Surrogate-model predictions

Cu3TaSe4(110) [P-43m]/HgF2(100) [Fm-3m]
functional: estimated r2SCAN+rVV10
work of separation: 1 J/m²